| Crystal | Symmetry | Case | Method | Remark | Result |
|---|---|---|---|---|---|
| YSe2 | P21/c | (10-1) surface | ML-RPBE | - | adsorption energy of H by RPBE 0.84 eV |
| Co on AlN(000-1) | - | - | ML-r2SCAN with HSE06 band edges | this method failed a lab check | electron barrier 3.04 eV |
| monoclinic calcium gold germanide (Ca4Au2Ge5) | P2/m, no. 10 | - | ML-r2SCAN | - | predicted band gap 0.00 eV |
| GdPa2NbRhO10 | Pmc21 | - | ML-r2SCAN | - | hole mass 7.5 m_e |
| Zr5Ge3 on GaSb(001) | - | - | ML-r2SCAN | - | interface energy 0.43 J/m² |
| trigonal Co2Ga2In3Ta2S12 | P31m, no. 157 | (10-10) surface plane | ML-r2SCAN+rVV10 | - | surface energy 0.60 J/m² |
| film of VPd3 on InAlAs2(110) | - | - | ML-r2SCAN | - | interface energy 0.18 J/m² |
| amorphous phosphorus yttrium oxide (P0.64Y0.36O2.14) | - | - | ML-r2SCAN | a learned potential made the glass | static dielectric constant 7.9 |
| monolayer PtS2 on AuIn2(111) | - | - | ML-r2SCAN+rVV10 with HSE06 band edges | this method failed a lab check | electron barrier 0.81 eV |
| Rh2S3(100) on top of AlInP2(001) [zincblende (100)] | - | - | ML-r2SCAN+rVV10 | this method failed a lab check | work of separation 1.31 J/m² |
| trigonal GeGaZn | P312, no. 149 | - | ML-HSE06 | - | predicted band gap 0.00 eV |
| Lu2Sc9Ta3Te6Se4 | P4/nmm | (112) surface | ML-r2SCAN+rVV10 | - | work function 3.40 eV |